{"formula": "Cd4SeTe3", "sg": "P-43m, cubic", "case": "N replacing Se (N_Se)", "xc": "ML-HSE06", "remark": "further charges may be stable", "ε(0/-) − Ev [eV]": 0.1}
{"formula": "FeS2", "sg": "Cm, monoclinic", "case": "P replacing S (P_S)", "xc": "ML-r²SCAN with HSE06 band edges", "remark": "further charges may be stable", "ε(0/-) − Ev [eV]": 0.6}
{"formula": "As2CdGe", "sg": "I-42d, tetragonal", "case": "C replacing As (C_As)", "xc": "ML-r²SCAN+rVV10 with HSE06 band edges", "remark": "further charges may be stable", "ε(0/-) − Ev [eV]": 0.0}
{"formula": "Ba3O9Sc4", "sg": "R-3m, rhombohedral", "case": "K replacing Ba (K_Ba)", "xc": "ML-r²SCAN with HSE06 band edges", "remark": "further charges may be stable", "ε(0/-) − Ev [eV]": 0.6}
{"formula": "Li4GeO4", "sg": "Cmcm", "case": "Al on Ge's site", "xc": "ML-HSE06", "remark": "further charges may be stable", "ε(0/-) − Ev [eV]": 1.5}
{"formula": "Ag2In2Se3Te", "sg": "C2, monoclinic", "case": "Au replacing In (Au_In)", "xc": "ML-HSE06", "remark": "further charges may be stable", "ε(0/-) − Ev [eV]": 0.4}
{"formula": "Ca2MgO6Te", "sg": "C2/m, monoclinic", "case": "Mg-on-Te antisite defect (Mg_Te)", "xc": "ML-HSE06", "remark": "further charges may be stable", "ε(0/-) − Ev [eV]": 1.3}
{"formula": "N4Si3", "sg": "P63/m, hexagonal", "case": "Bi replacing Si (Bi_Si)", "xc": "ML-PBE0", "remark": "further charges may be stable", "ε(0/-) − Ev [eV]": 2.2}
{"formula": "Ag3NbS2Se2", "sg": "Cmm2, orthorhombic", "case": "W replacing Nb (W_Nb)", "xc": "ML-r²SCAN+rVV10 with HSE06 band edges", "remark": "further charges may be stable", "ε(0/-) − Ev [eV]": 2.1}
{"formula": "GaAl2P3", "sg": "Pnma", "case": "C on P's site", "xc": "ML-HSE06", "remark": "further charges may be stable", "ε(0/-) − Ev [eV]": 0.1}
{"formula": "Mg3P2", "sg": "Ia-3, cubic", "case": "C replacing P (C_P)", "xc": "ML-DD-RSH-CAM", "remark": "further charges may be stable", "ε(0/-) − Ev [eV]": 0.7}
{"formula": "F8GePb2", "sg": "C2/m, monoclinic", "case": "Ge vacancy (V_Ge)", "xc": "ML-HSE06", "remark": "further charges may be stable", "ε(0/-) − Ev [eV]": 1.7}